Machine-learning estimates, not calculations

cubic LaS(100) on cubic ZnRh$_{2}$O$_{4}$(100) was studied in ML-estimated r2SCAN+rVV10 (remark: this method failed a lab check: work of separation), where its work of separation equals 4.26 J/m².
cubic Ba$_{3}$SnO(110) on cubic Gd$_{2}$O$_{3}$(110) was studied in ML-estimated r2SCAN+rVV10 (remark: this method failed a lab check: work of separation), where its work of separation equals 1.27 J/m².
a RuAl(110)/rock salt-type BaO(001) stack was studied in ML-estimated r2SCAN+rVV10 (remark: this method failed a lab check: a work of adhesion's change between two substrates), where its work of separation equals 0.92 J/m².
cubic TbMg(111) on cubic Pd$_{13}$Te$_{3}$(111) was studied in ML-estimated r2SCAN+rVV10, where its work of separation equals 3.91 J/m².
tetragonal Gd$_{2}$BiO$_{2}$(103) on cubic Au(111) was studied in ML-estimated r2SCAN+rVV10, where its work of separation equals 1.24 J/m².
I41/amd BaCu2O2(001) on Cmc21 Cs2S3(010) was studied in ML-estimated r2SCAN+rVV10, where its work of separation equals 0.76 J/m².
Within ML-estimated r2SCAN+rVV10, hexagonal AlTi$_{4}$N$_{3}$(0001) on cubic ErMg(111) is found to have a work of separation of 3.19 J/m².
hexagonal Re(10$\bar{1}$0) on trigonal Hf$_{2}$N$_{2}$S(0001) was studied in ML-estimated r2SCAN+rVV10 (remark: this method failed a lab check: work of separation), where its work of separation equals 2.85 J/m².
cubic Co$_{2}$MnGe(111) on trigonal SrMg$_{2}$As$_{2}$(10$\bar{1}$1) was studied in ML-estimated r2SCAN+rVV10 (remark: this method failed a lab check: work of separation), where its work of separation equals 1.92 J/m².
Within ML-estimated r2SCAN+rVV10, P42/mnm TaO2(100) on Fm-3m Co(111) is found to have a work of separation of 1.92 J/m².
SnSe(010) (Cmcm) on cubic MgO(100) was studied in ML-estimated r2SCAN+rVV10, where its work of separation equals 0.51 J/m².
Within ML-estimated r2SCAN+rVV10, cubic Al(111) on orthorhombic YGe$_{3}$(001) is found to have a work of separation of 1.57 J/m².
Within ML-estimated r2SCAN+rVV10, hexagonal TaSi$_{2}$(10$\bar{1}$1) on rhombohedral CaMgC$_{2}$O$_{6}$(10$\bar{1}$4) (remark: this method failed a lab check: work of separation) is found to have a work of separation of 0.62 J/m².
monoclinic Ni$_{3}$Sn$_{4}$(001) on cubic Fe(111) was studied in ML-estimated r2SCAN+rVV10, where its work of separation equals 3.02 J/m².
cubic LaS(100) on cubic ThSe(100) was studied in ML-estimated r2SCAN+rVV10, where its work of separation equals 1.51 J/m².
Within ML-estimated r2SCAN+rVV10, Pm-3m YPt3(110) on P4/mbm Ta3B2(100) is found to have a work of separation of 4.87 J/m².
trigonal HfTe$_{2}$(0001) on rhombohedral PtTe(0001) was studied in ML-estimated r2SCAN+rVV10, where its work of separation equals 0.44 J/m².
Within ML-estimated r2SCAN+rVV10, tetragonal Ni$_{2}$B(110) on monoclinic AlNbO$_{4}$(001) (remark: this method failed a lab check: work of separation) is found to have a work of separation of 1.25 J/m².
orthorhombic Cu$_{2}$CdSiS$_{4}$(010) on tetragonal Ca$_{4}$P$_{2}$O(110) was studied in ML-estimated r2SCAN+rVV10, where its work of separation equals 0.57 J/m².
a Ce(111)/B-ended aluminium diboride-type NbB$_{2}$(0001) stack was studied in ML-estimated r2SCAN+rVV10 (remark: this method has passed no lab check, and failed one on pairs that react), where its work of separation equals 4.97 J/m².
tetragonal Hf$_{2}$Si(211) on cubic Li(110) was studied in ML-estimated r2SCAN+rVV10, where its work of separation equals 1.88 J/m².
Pm-3m SrTiO3(100) on F-43m TiPtSn(100) was studied in ML-estimated r2SCAN+rVV10, where its work of separation equals 1.27 J/m².
Within ML-estimated r2SCAN+rVV10, W(100) (Im$\bar{3}$m) on orthorhombic Sr$_{2}$Si(100) (remark: this method failed a lab check: work of separation) is found to have a work of separation of 1.5 J/m².
tetragonal Nb$_{5}$Ge$_{3}$(110) on cubic VRh$_{3}$(100) was studied in ML-estimated r2SCAN+rVV10, where its work of separation equals 4.75 J/m².